Approximate values: calculated results with some random noise added.

Based on approximate HSE06 (Ansatz, on a learned potential's structure, mesh ang: 24), the segregation energy per defect for the H-substituted Ir Σ27(115) grain boundary (structure II, tight site) is estimated at -0.23 eV.
Evaluating the segregation energy per defect for a Σ9(221) grain boundary in Ir with its roomy atom taken out with approximate r2SCAN (VASP, on a learned potential's structure, cutoff ev: 450, mesh ang: 45) gives -1.5 eV.
For the segregation energy per defect of the Ir Σ5(210) GB with two H interstitials (sites 1 and 2) in a 2× supercell, approximate r2SCAN (VASP, on a learned potential's structure, coarse mesh) yields -0.63 eV.
When the C-segregated Σ5(210) GB of Cu (2-fold cell, interstitial position 1) is treated with approximate r²SCAN, the segregation energy per defect is -0.5 eV.
Approximate HSE06 (Ansatz, on a learned potential's structure, coarse mesh) predicts the segregation energy per defect for a Σ27(115) grain boundary in Cu with O in hole 1 to be -1.09 eV.
Approximate r2SCAN (Ansatz, on a learned potential's structure, mesh ang: 32) | a Σ3(111) grain boundary in Cu with S for its roomy atom, in a 2-fold cell | segregation energy per defect | 0.3 eV
At the approximate HSE06 (Ansatz, on a learned potential's structure, mesh ang: 24) level, the segregation energy per defect for the Cu Σ3(112) grain boundary with S substituted at the loose site is -0.5 eV.
